Formula  Symmetry  System  Method  Formation energy E_f [eV]
Ra3Sc2O5Te  P4/mmm, No. 123  neutral oxygen vacancy, O-rich  ML-r2SCAN  6.64
LaLuSe2  R-3m  neutral Lu vacancy, Lu-rich  ML-r²SCAN+rVV10  1.02
Ge3ZrTi2O9  Pmm2, No. 25  neutral oxygen vacancy, O-rich  ML-r2SCAN  4.68
YBiO3  Ibca  neutral Bi vacancy, Bi-rich  ML-r2SCAN  5.10